Machine-learning estimates for materials that may not exist (not first-principles results)

Within ML-r2SCAN meta-GGA, P2O2F3 (No. 15) is found to have a hole density-of-states effective mass of 5.2 m_e.

CsHgBrF2 (P21/m) was studied in ML-r2SCAN+rVV10, where its hole density-of-states effective mass equals 5.8 m_e.

Within ML-r2SCAN+rVV10, EuMg3Se2Br4 (No. 2) is found to have a hole density-of-states effective mass of 21.9 m_e.

Within ML-r2SCAN+rVV10, SrLuGe4N7 (No. 1) is found to have a hole density-of-states effective mass of 3.79 m_e.

Within ML-r2SCAN+rVV10, TmAuTe2 (No. 10) is found to have a hole density-of-states effective mass of 0.65 m_e.

Within ML-r2SCAN meta-GGA, Sn2RuS3O15 (No. 62) is found to have a hole density-of-states effective mass of 14.5 m_e.

Within ML-r2SCAN+rVV10, KHg5H12N2Cl13O14 (No. 156) is found to have a hole density-of-states effective mass of 11.7 m_e.

Within ML-r2SCAN meta-GGA, BaB4S7 (No. 31) is found to have a hole density-of-states effective mass of 2.95 m_e.

Within ML-r2SCAN+rVV10, Rb2LiGaI4 (No. 10) is found to have a hole density-of-states effective mass of 3.21 m_e.

Within ML-r2SCAN+rVV10, K2Na3LiTiCl10 (No. 4) is found to have a hole density-of-states effective mass of 9.2 m_e.

AcAgO2 (P63/mmc) was studied in ML-r2SCAN meta-GGA, where its hole density-of-states effective mass equals 10.0 m_e.

Rb3GaV2O8 (No. 164) was studied in ML-r2SCAN meta-GGA, where its hole density-of-states effective mass equals 10.5 m_e.

Within ML-r2SCAN+rVV10, K2ZnTiSe4 (No. 70) is found to have a hole density-of-states effective mass of 2.78 m_e.

Within ML-r2SCAN+rVV10, Mg2SnTe4 (P21/c) is found to have a hole density-of-states effective mass of 1.54 m_e.

Within ML-r2SCAN meta-GGA, SrGaF5 (No. 15) is found to have a hole density-of-states effective mass of 13.2 m_e.

Within ML-r2SCAN meta-GGA, MgCaSi2O6 (No. 61) is found to have a hole density-of-states effective mass of 9.7 m_e.